These calculated values have been blurred a little, so none is exact

Compound, Space group, Case, Theory, E_B (neutral) [eV]
monoclinic HfO2, P21/c, N at a site normally held by O in the first coordination shell of interstitial H, approximate HSE06, 5.42